Machine-learning estimates, not calculations

At the estimated r2SCAN+rVV10 level, Pm-3m ScPd3(100) on F-43m Li2AgSb(110) (remark: this method failed a lab check: work of separation) shows a work of separation per unit area of 2.27 J m⁻². According to estimated r2SCAN+rVV10, an YB2(11-20)/TiSi2(111) [Fddd] junction has a work of separation per unit area of 2.93 J m⁻². At the estimated r2SCAN+rVV10 level, R-3c LaCuO3(10-14) on Fm-3m Au(111) shows a work of separation per unit area of 1.28 J m⁻². According to estimated r2SCAN+rVV10, a TaP(001)/Ti2C(111) junction has a work of separation per unit area of 4.87 J m⁻². At the estimated r2SCAN+rVV10 level, a Bi2Te2Se(0001)/OsAl2(001) junction shows a work of separation per unit area of 0.81 J m⁻². According to estimated r2SCAN+rVV10, an In(101)/Nb5Si3(101) junction has a work of separation per unit area of 2.48 J m⁻². According to estimated r2SCAN+rVV10, P63/mmc Ho(10-10) on Pm-3m Ba3SnO(100) has a work of separation per unit area of 1.52 J m⁻². According to estimated r2SCAN+rVV10, a SrTiO3(110)/Rb2HgO2(001) junction has a work of separation per unit area of 0.27 J m⁻². According to estimated r2SCAN+rVV10, an YbIn(110)/RbTmO2(10-14) junction (remark: this method failed a lab check: work of separation) has a work of separation per unit area of 1.12 J m⁻². According to estimated r2SCAN+rVV10, a MgCu2(100)/Ca4Bi2O(001) junction (remark: this method failed a lab check: work of separation) has a work of separation per unit area of 1.61 J m⁻². According to estimated r2SCAN+rVV10, a PdTe(0001)/Zr2Si(211) junction has a work of separation per unit area of 2.98 J m⁻². According to estimated r2SCAN+rVV10, a NbRh3(110)/SrMg(100) junction has a work of separation per unit area of 3.33 J m⁻². According to estimated r2SCAN+rVV10, a NbAs2(001)/WB2(0001) junction has a work of separation per unit area of 4.22 J m⁻². At the estimated r2SCAN+rVV10 level, an YH2(110)/Nb5Si3(110) junction shows a work of separation per unit area of 2.36 J m⁻². At the estimated r2SCAN+rVV10 level, a body-centered cubic W(110)/MgAu(100) junction shows a work of separation per unit area of 3.07 J m⁻². At the estimated r2SCAN+rVV10 level, a RuSi(100)/MgF2(100) junction shows a work of separation per unit area of 0.55 J m⁻².